1. orthorhombic LaTaO<sub>4</sub>(010) surface: an ML model of the study of adsorption in HSE06+D4 (starting from r2SCAN+rVV10's structures) H<sub>2</sub>O adsorption energy (HSE06+D4) -0.84 eV
2. hafnium niobium phosphide Hf<sub>2</sub>Nb<sub>4</sub>P<sub>3</sub> in #119, (114) surface plane: an ML model of the study of adsorption in HSE06+D4 (starting from r2SCAN's structures) E<sub>ads</sub>(H) from HSE06+D4 -1.49 eV
3. Mg<sub>12</sub>Sc<sub>18</sub>C<sub>4</sub>N<sub>9</sub>(10-1) surface in #10: ML-r²SCAN hydrogen adsorption energy calculated with the r²SCAN functional -0.96 eV
4. platinum cadmium aluminum silicide Pt<sub>5</sub>Cd<sub>2</sub>AlSi<sub>7</sub> in #35, (130) surface plane: ML-r²SCAN chlorine adsorption energy calculated with the r²SCAN functional -1.63 eV
5. Ag2MgSiS4 in Pc, (010) surface: ML-RPBE H adsorption energy (RPBE) 1.45 eV
6. Lu20Pa3HfThAl15C32 in Cm, (001) surface: ML-RPBE C adsorption energy (RPBE) 2.74 eV
7. magnesium nickel arsenide MgNi<sub>5</sub>As<sub>4</sub> in #36, (130) surface plane: ML-RPBE H adsorption energy (RPBE) -0.22 eV
8. niobium aluminum nitride Nb<sub>2</sub>AlN in #194, (0001) surface plane: an ML model of the study of adsorption in HSE06 (starting from r2SCAN's structures) ΔE_O* (HSE06) -2.56 eV
9. Eu<sub>2</sub>Ni<sub>2</sub>Cd intermetallic in #65, (021) surface plane: ML-r²SCAN oxygen adsorption energy calculated with the r²SCAN functional -1.87 eV
10. manganese zirconium oxide Mn<sub>6</sub>ZrO<sub>8</sub> in #186, (11-20) surface plane: an ML model of the study of adsorption in HSE06 (starting from r2SCAN's structures) ΔE_H* (HSE06) 0.12 eV
11. FeNi<sub>2</sub>Cu intermetallic in #123, (102) surface plane: ML-r²SCAN sulfur adsorption energy calculated with the r²SCAN functional -2.16 eV
12. Si<sub>3</sub>S<sub>2</sub>P<sub>6</sub>(10-11) surface in #148: ML-RPBE C adsorption energy (RPBE) 3.78 eV